Provenance: each value below was estimated by a machine-learned model emulating the named method, and none was calculated or measured. Some random noise has been added.

Next is the Zr2Si/Si(111) heterointerface hosting one Ni atom in an interstitial position (remark: an idealized interface), where ML-r2SCAN puts the segregation energy (minimum dopant energy over interface sites minus its energy within the semiconductor) at -1.04 eV.
When one Al atom in place of a host Ge atom at the plane of contact between LaCu2 and Ge(110) (remark: an idealized interface) is treated with ML-r2SCAN, the interface segregation energy (referenced to the dopant inside the semiconductor, negative if the best interface site attracts it) is -0.4 eV.
With the ML-r2SCAN functional, the energy of segregation (dopant at the optimal interface site minus dopant in the semiconductor) for Te occupying one Si site located at the SiGe(110)/RhGe boundary (remark: an idealized interface) works out to about -2.4 eV.
Q: What is the ML-r2SCAN dopant segregation energy (positive if the dopant prefers the semiconductor interior to every interface site) for the Na_i defect at the plane of contact between TiAl (L10) and Ge(111) (remark: an idealized interface)? A: -1.0 eV.
Based on ML-r2SCAN, the interfacial segregation energy for one Mn atom in an interstitial position where Mo2C (ζ-Fe2N type) meets SiGe(001) (remark: an idealized interface) is estimated at -2.4 eV.
Entry for interstitial Nb where TiSi2 meets Ge(001) (remark: an idealized interface): ML-r2SCAN interface segregation energy (lowest-energy interface site minus semiconductor bulk site) = -3.57 eV.
Applied to a single Sb atom replacing Si at the Si(001) face beneath a layer of amorphous Sc0.9Hf0.1O1.55 (remark: an idealized interface; a learned potential made the glass), ML-r2SCAN gives the segregation energy as -0.7 eV.
Note that the ML-r2SCAN minimum segregation energy (interface minus semiconductor interior, at the most favourable site) for the Au interstitial located at the Si(111)/CoSi2 (fluorite type) boundary (remark: an idealized interface) is -1.1 eV.
With ML-r2SCAN, the interface segregation energy (referenced to the dopant inside the semiconductor, negative if the best interface site attracts it) for Te on the Si sublattice located at the Si(110)/Ir boundary (remark: an idealized interface) is about -1.2 eV.
For a system consisting of substitutional Se at the plane of contact between Cd and Ge(001) (remark: an idealized interface), the ML-r2SCAN interfacial segregation energy is -1.90 eV.
